ML-r2SCAN+rVV10 predicts that ScPo<sub>2</sub>SbBr<sub>2</sub> in Pmmn, orthorhombic has a mean electron effective mass of 0.29 m_e.
ML-HSE06 with spin–orbit coupling predicts that the Si<sub>1−x</sub>Ge<sub>x</sub> (x = 0.9375)/Si<sub>1−x</sub>Ge<sub>x</sub> (x = 0.375) heterojunction, pseudomorphic on Si<sub>0.75</sub>Ge<sub>0.25</sub>(001) (remark: this method failed a lab check) has an electron barrier from the first layer into the second of -0.23 eV.
ML-r2SCAN+D3 predicts that amorphous Te<sub>0.46</sub>S<sub>0.3</sub>Ge<sub>0.24</sub> (remark: a learned potential made the glass) has a formation energy of -0.07 eV/atom.
ML-hybrid DFT (HSE06) gives K<sub>2</sub>Sr<sub>2</sub>GaBr<sub>4</sub> in Pm, monoclinic an estimated band gap of 0.55 eV.
ML-hybrid DFT (HSE06) predicts that a Ti vacancy in TiSnO<sub>4</sub> in I4<sub>1</sub>/a, tetragonal (remark: further charges may be stable) has a transition level above valence band (+1/0) of 1.68 eV.
ML-r2SCAN with HSE06's shift predicts that amorphous Si<sub>0.48</sub>K<sub>0.37</sub>P<sub>0.15</sub>O<sub>x</sub> (remark: a learned potential made the glass; this method failed a lab check) has an estimated Tauc gap of 6.33 eV.
ML-rev-vdW-DF2 predicts that TaS5 in Cmcm has an estimated band gap of 0.00 eV.
ML-DFT (r2SCAN) predicts that C<sub>15</sub>H<sub>17</sub>N<sub>3</sub>O<sub>2</sub> in P2<sub>1</sub>, monoclinic has a hole mass of 10.4 m_e.
ML-r2SCAN+rVV10 gives amorphous SiCNH (atomic ratio Si:C:N:H = 12:51:21:16, 2.864 g/cc) (remark: a learned potential made the glass) a Young's modulus of 340 GPa.
ML-r2SCAN+rVV10 predicts that CdInAlTe<sub>4</sub> in I-4, tetragonal has a bulk modulus of 30.3 GPa.
ML-DFT (r2SCAN) gives a Mg<sub>3</sub>Mn gate on amorphous SiO<sub>2</sub> (remark: a learned potential made the glass) a unrelaxed work of separation of 1.10 J/m².
ML-DFT (r2SCAN) predicts that a dilute Cr solute in face-centered cubic Pd has a heat of solution from its element of -0.69 eV.
ML-r2SCAN+U predicts that MgMnO<sub>3</sub> in Cmcm, orthorhombic has a mean linear thermal expansion at 300 K of 9.1 ppm/K.
ML-DFT (r2SCAN) predicts that TiAl2 on BAs(001) has an interface energy of 1.16 J/m².
ML-DFT (r2SCAN) gives Rb<sub>2</sub>S<sub>3</sub> in Cmc2<sub>1</sub>, orthorhombic a mean lattice thermal conductivity with one isotope of each element at 300 K by the Boltzmann equation in r2SCAN of 0.77 W/(m K).
ML-DFT (r2SCAN) predicts that YNi5 on InAlAs2(001) has an interface energy of 0.05 J/m².